To the reader: each result here is what a machine-learned model estimates the named functional would give, not a calculation or measurement. Some random noise has been added.

This section concerns the (Cr$_{Zn}$–Sc$_{i}$) defect complex in ZnGaInO$_4$ (P2/m, modeled as an ordered alloy), whose binding energy (positive if they attract) (between neutral defects) in ML-estimated hybrid DFT (HSE06) is -0.5 eV.
Entry for Br on O's site next to interstitial F in rutile SnO2 (P42/mnm): ML-estimated hybrid DFT (HSE06) binding energy Eb (neutral defects, positive if bound) = 2.5 eV.
Within the ML-estimated hybrid DFT (HSE06) approximation, the Eb (> 0 is attractive) for neutral pair from neutral constituents for B_i–F_i in 3C-SiC (F-43m) takes the value 2.1 eV.
The ML-estimated hybrid DFT (HSE06) prediction for the binding energy (positive if they attract) (between neutral defects) of an Al interstitial defect next to a Ba-for-Ga substitution (Al_{i}–Ba_{Ga}) in 3C-GaP is 2.57 eV.
If you need the complex binding energy for neutral defects (positive means attraction) for Br on O's site next to interstitial Ru in theta-Al2O3 (C2/m), ML-estimated hybrid DFT (HSE06) gives -0.1 eV.
With exchange and correlation described by ML-estimated hybrid DFT (HSE06), the pairing energy (energy released on pairing) for neutral defects for the B_i-Br_O complex in rutile SnO2 (P42/mnm) is -0.5 eV.
In the ML-estimated hybrid DFT (HSE06) description of the Co–Sc complex (Co_{W}–Sc_{W}) in 2H-tungsten diselenide (P6_3/mmc, hexagonal), the pairing energy for neutral pair from neutral constituents (> 0 is attractive) is about 0.7 eV.
When Al on Zn's site next to Bi on Se's site in zinc-blende ZnSe (F-43m) is treated with ML-estimated hybrid DFT (HSE06), the binding energy (positive if they attract) (between neutral defects) is about 2.3 eV.
The pair binding energy (neutral pair from neutral constituents, isolated defects minus complex) that ML-estimated hybrid DFT (HSE06) assigns to Mo_W-H_i in 2H-tungsten(IV) selenide is 1.1 eV.
Note that the ML-estimated hybrid DFT (HSE06) neutral complex binding energy for a defect pair in ML tungsten disulfide with Cu at a site normally held by W next to the H adatom is 2.5 eV.
The ML-estimated hybrid DFT (HSE06) value of the binding energy (positive if they attract) (between neutral defects) for the (Coᵢ–Pdᵢ) defect complex in cubic BN (F4̄3m, #216) is 3.2 eV.
For the complex formed by a Ti substitutional on Al and a C substitutional on Al in alpha-Al<sub>2</sub>O<sub>3</sub> (R-3c, rhombohedral), the binding energy (positive if they attract) (between neutral defects) at the ML-estimated hybrid DFT (HSE06) level of theory is 0.68 eV.
Here the Eb (neutral pair from neutral constituents, > 0 is attractive) for Si replacing S complexed with Ag in an interstitial position (Si(S)–Ag(i)) in 2H-MoS2 (P6_3/mmc, No. 194) is given by ML-estimated hybrid DFT (HSE06) as 1.32 eV.
In this work, the binding energy (neutral defects, positive means attraction) for a complex of a sulfur-for-phosphorus substitution and platinum in an interstitial position in ZB InP at the ML-estimated hybrid DFT (HSE06) level is 0.6 eV.
For a system consisting of a P–S defect pair (P_In–S_i) in IGZO (InGaZnO4) (P2/m, monoclinic, an ordered alloy), the ML-estimated hybrid DFT (HSE06) association energy (neutral defects, positive = bound) is 2.97 eV.
Density functional theory with ML-estimated hybrid DFT (HSE06) puts the binding energy (positive if they attract) (between neutral defects) for the Mn_Hf-Cu_i associate in zircon-type HfSiO4 at 6.4 eV.
In ML-estimated hybrid DFT (HSE06), the pair binding energy for neutral defects (positive if bound) associated with interstitial Nb next to interstitial Pd in wurtzite GaN (P63mc) is 3.00 eV.
